Approximate values: calculated results with some random noise added.

Checked the approximate DFT-HSE06 Eb (neutral pair from neutral constituents, energy cost of separating the pair) for the In-In pair (In_Hf–In_Hf) in monoclinic hafnium dioxide (P21/c) and got 1.15 eV.
For the C-H pair (C_P–H_i) in InP (indium(III) phosphide), the Eb (neutral pair from neutral constituents, energy cost of separating the pair) expected from approximate DFT-HSE06 is 2.81 eV.
The approximate DFT-HSE06 number for the Eb (neutral pair from neutral constituents, energy cost of separating the pair) of the S-vacancy pair (S_O–V_Zn) in ZnO (zinc(II) oxide) (remark: S_O–v_Zn can rearrange into a lower defect) is 2.49 eV.
For the Eb (neutral pair from neutral constituents, energy cost of separating the pair) of the C-Y pair (C_O–Y_Zr) in monoclinic zirconium oxide (P21/c), approximate DFT-HSE06 yields 3.11 eV.
For the Eb (neutral pair from neutral constituents, energy cost of separating the pair) for the C-H pair (C_O–H_i) in baddeleyite (zirconium oxide), the approximate DFT-HSE06 value is 3.01 eV.
What does approximate DFT-HSE06 give for the Eb (neutral pair from neutral constituents, energy cost of separating the pair) of the Nb-Sn pair (Nb_Hf–Sn_Hf) in monoclinic hafnium dioxide? about 0.4 eV.
The approximate DFT-HSE06 result for the Eb (neutral pair from neutral constituents, energy cost of separating the pair) of the Ga-Ta pair (Ga_Zr–Ta_Zr) in baddeleyite (zirconium oxide) is about 3.9 eV.
Evaluating the Eb (neutral pair from neutral constituents, energy cost of separating the pair) for the Zn-vacancy pair (Zn_Ga–V_O) in β-gallia (C2/m) with approximate DFT-HSE06 gives 2.36 eV.
Property: Eb (neutral pair from neutral constituents, energy cost of separating the pair); system: B on Ge's site next to P on Si's site in zinc-blende SiGe (F-43m, an ordered alloy) (remark: P_Si(+1) can rearrange into a lower defect); approximate DFT-HSE06 value: 1.45 eV.
The predicted Eb (neutral pair from neutral constituents, energy cost of separating the pair) for the Au-Na pair (Au_Si–Na_i) in Si (silicon), using approximate DFT-HSE06, is 1.0 eV.
